Machine-learning estimates, not calculations

Im-3m Mo(110) on I-42m Ag2BaGeS4(100) by estimated r2SCAN+rVV10 (remark: this method failed a lab check: work of separation) → work of separation 2.33 J/m²
Pd5B2(100) [C2/c]/Cu3Al(100) [Pmmn] junction by estimated r2SCAN+rVV10 → work of separation 3.18 J/m²
NiAl(110)/ZnAl2O4(001) stack by estimated r2SCAN+rVV10 (remark: this method failed a lab check: a work of adhesion's change between two substrates) → work of separation 1.15 J/m²
NiGe(001) [Pnma]/Bi2TeO6(010) [Cmce] junction by estimated r2SCAN+rVV10 (remark: this method failed a lab check: work of separation) → work of separation 1.73 J/m²
Cmcm ScSi(010) on P63mc ZnS(10-10) by estimated r2SCAN+rVV10 (remark: this method failed a lab check: work of separation) → work of separation 1.5 J/m²
ZrTe3(10-1) [P2_1/m]/GaN(110) [F-43m] junction by estimated r2SCAN+rVV10 (remark: this method failed a lab check: work of separation) → work of separation 0.73 J/m²
P-6m2 NbN(10-11) on C2/m Ni3Sn4(20-1) by estimated r2SCAN+rVV10 → work of separation 2.92 J/m²
Fm-3m Pt(100) on R-3m KHoS2(10-14) by estimated r2SCAN+rVV10 (remark: this method failed a lab check: work of separation) → work of separation 1.82 J/m²
Pnnm In4Te3(010) on F-43m TmNiSb(110) by estimated r2SCAN+rVV10 → work of separation 0.98 J/m²
Fe(100) [Im-3m]/SnS(100) [Pnma] junction by estimated r2SCAN+rVV10 (remark: this method failed a lab check: work of separation) → work of separation 1.67 J/m²
Im-3m Li(111) on R-3c Ga2O3(0001) by estimated r2SCAN+rVV10 (remark: this method failed a lab check: work of separation) → work of separation 3.03 J/m²
Ni3Si(111) [Pm-3m]/In(001) [I4/mmm] junction by estimated r2SCAN+rVV10 → work of separation 2.2 J/m²
Fm-3m TbAs(100) on I-42d CdSnP2(100) by estimated r2SCAN+rVV10 (remark: this method failed a lab check: work of separation) → work of separation 0.69 J/m²
Ni3Ge(111) [Pm-3m]/KErTe2(10-14) [R-3m] junction by estimated r2SCAN+rVV10 (remark: this method failed a lab check: work of separation) → work of separation 1.24 J/m²
TiTe2(0001) [P-3m1]/TiSb2(112) [I4/mcm] junction by estimated r2SCAN+rVV10 → work of separation 0.48 J/m²
TbN(100) [Fm-3m]/MgSe(100) [Fm-3m] junction by estimated r2SCAN+rVV10 → work of separation 0.66 J/m²
Pd3Te2(110) [Cmcm]/AlP(111)B [F-43m] junction by estimated r2SCAN+rVV10 (remark: this method failed a lab check: work of separation) → work of separation 1.68 J/m²
Ni3Sn4(100) [C2/m]/SmSF(001) [P4/nmm] junction by estimated r2SCAN+rVV10 (remark: this method failed a lab check: work of separation) → work of separation 1.45 J/m²
ZrSi2(010) [Cmcm]/Ta5N6(10-10) [P6_3/mcm] junction by estimated r2SCAN+rVV10 → work of separation 4.6 J/m²
Ga(001) [Cmce]/Pt(110) [Fm-3m] junction by estimated r2SCAN+rVV10 → work of separation 4.25 J/m²
Pnma YAlO3(100) on Pnnm In4Se3(010) by estimated r2SCAN+rVV10 → work of separation 0.49 J/m²
C2/m TiO(20-1) on I-42m Cu2CdSnTe4(001) by estimated r2SCAN+rVV10 (remark: this method failed a lab check: work of separation) → work of separation 1.77 J/m²
I-42d CuInS2(110) on P-4m2 AlInP2(112) [zincblende (110)] by estimated r2SCAN+rVV10 → work of separation 1.62 J/m²
Fm-3m LaSe(100) on Fd-3m Pd13Te3(100) by estimated r2SCAN+rVV10 → work of separation 2.42 J/m²